compound	functional	result
LuS(100) on top of LaCuO3(10-14)	ML-r²SCAN+rVV10	Φ(LuS) − Φ(LaCuO3) -3.18 eV
FeCo(110) on top of V(110)	ML-r²SCAN+rVV10	Φ(FeCo) − Φ(V) 0.02 eV
VIr3(100) on top of Cu(100), lattice match 3	ML-r²SCAN+rVV10	Φ(VIr3) − Φ(Cu) 0.65 eV
Fm-3m La(111) on Im-3m W(110)	ML-r²SCAN+rVV10	Φ(La) − Φ(W) -1.67 eV
BaMoO3(110) on top of TiIr3(100), lattice match 2	ML-r²SCAN+rVV10	Φ(BaMoO3) − Φ(TiIr3) -1.56 eV
ScNi2(111) on top of WB2(0001)	ML-r²SCAN+rVV10	Φ(ScNi2) − Φ(WB2) -0.94 eV
R-3m MoB2(01-12) on P63/mmc RhTe(10-10)	ML-r²SCAN+rVV10	Φ(MoB2) − Φ(RhTe) -0.35 eV
NdPt2(100) on top of NbP(101)	ML-r²SCAN+rVV10	Φ(NdPt2) − Φ(NbP) -0.80 eV
Cmcm CaAg(010) on Pmmn TaNi3(010)	ML-r²SCAN+rVV10	Φ(CaAg) − Φ(TaNi3) -1.97 eV
WSi2(101) on top of Al(111), lattice match 4	ML-r²SCAN+rVV10	Φ(WSi2) − Φ(Al) 1.06 eV
MoP(10-11) on top of Zr3O(0001)	ML-r²SCAN+rVV10	Φ(MoP) − Φ(Zr3O) 0.04 eV
Co2FeSi(110) on top of ZrN(100)	ML-r²SCAN+rVV10	Φ(Co2FeSi) − Φ(ZrN) 2.81 eV